Neural-network predictions for real and hypothetical materials (not simulated directly)

When Sr$_{8}$Cr$_{3}$RuO$_{16}$ [I422] is calculated with ML-r2SCAN+U, the hole mass is 3.8 m_e.
We ran ML-r2SCAN+rVV10 on KBO2 [R-3c] and found that its hole mass is 4.3 m_e.
When Ca2OSe [Pmn21] is calculated with ML-r2SCAN+rVV10, the hole mass is 0.92 m_e.
We ran ML-r2SCAN+rVV10 on Al$_{3}$Ga$_{3}$SnTe$_{10}$ [P2$_{1}$] and found that its hole mass is 1.15 m_e.